Estimates for ideal, clean interfaces

Compound; Functional; Remark; Work of separation [J m-2]
Fm-3m Au(111) on I41/a BaMoO4(001); ML-r2SCAN+rVV10; this method failed a lab check: work of separation; 0.5
CsCl-type NdCd (110) deposited on hexagonal Ti (10-11); ML-r2SCAN+rVV10; -; 2.8
orthorhombic Nb2C (100) deposited on hexagonal WB2 (0001); ML-r2SCAN+rVV10; -; 4.6
cubic Pd3Sn (111) deposited on hexagonal BaNiO3 (10-10); ML-r2SCAN+rVV10; this method failed a lab check: work of separation; 0.8